Estimates, from a fitted model

compound | ML-estimated lattice thermal conductivity [W/(m K)]
RbCdTmTe3: 0.83
Ba0.8464Ca0.0736Fe4Sb12.04 (Im-3): 1.80
Zr$_3$Mn$_3$Te$_{18}$Se: 1.08
GaNbRu$_2$: 6.4
CoCuS$_2$: 13.5
ScGeRu$_2$: 11.3
SnGe$_2$Te: 2.00
TiCdAs$_2$: 4.25
ScGeTe$_3$: 1.79
CeGe4P12: 5.5
Ca$_3$GaSb$_3$: 1.29
ErY$_2$Nb$_9$: 5.7
NdSmMg2ScSb3: 3.23
La$_6$Mn$_{23}$Ge: 5.1
Ti$_3$InSi (R-3, rhombohedral): 6.6
Cu$_{0.01}$Bi$_2$SSe$_{0.5}$Te$_{1.5}$: 0.79
In$_4$SnSe$_7$: 0.93
NdCo1.71As0.6P1.4: 6.2
SnRu: 5.1
Sr$_5$In$_2$Bi$_6$: 0.67
SeBi4Te7: 1.03
YbCd$_{1.6}$Be$_{0.4}$Sb$_2$: 1.62
Sr$_2$Cd$_2$Sb$_3$: 0.85
SiTc4Te6 (P-3): 2.10